Neural-network predictions for real and hypothetical materials

Q: What does ML-r2SCAN meta-GGA give for Ga2Y2Ca (#63)?
A: The Drude plasma energy ħΩ_p is 2.57 eV.